Approximate values from a learned model for materials that may not exist (not first-principles results).

compound, symmetry, method, remark, result
RaCuCO3F2, P6_3/m, ML-r2SCAN, without LO-TO splitting, highest phonon wavenumber at q = 0 (without LO–TO splitting) 1475 1/cm
Ca5Sr3Cl16, Cm, ML-r²SCAN+U+rVV10, -, estimated E_gap 5.75 eV
NaKS4, I-42d, ML-r²SCAN+rVV10, -, electron effective mass 1.29 m0
GaSiS3(0001) slab, P-31m, an ML model of the study of adsorption in HSE06+D4 (starting from r²SCAN+rVV10's structures), -, ΔE_ads(CO) at the HSE06-D4 level -0.17 eV
RuAu(10-13) slab, P6_3/mmc, ML-r2SCAN, -, r2SCAN-calculated fluorine adsorption energy ΔE_F -0.08 eV
TlBO3, R-3c, ML-r2SCAN, -, modulus of rigidity 50 GPa
"InxAl1−xAs (x = 0.875)–InAs1−xPx (x = 0.875) heterointerface, (001) orientation, at the in-plane lattice constant of ZnTe", -, ML-HSE06 + SOC, this method failed a lab check, valence band lineup (In0.875Al0.125As measured from InAs0.125P0.875) 0.19 eV
"ZnS1−xTex (x = 0.375)–InxAl1−xP (x = 0.125) heterointerface, (001) orientation, at the in-plane lattice constant of AlAs0.5P0.5", -, ML-HSE06 + SOC, this method failed a lab check, conduction band lineup (In0.125Al0.875P measured from ZnS0.625Te0.375) -0.33 eV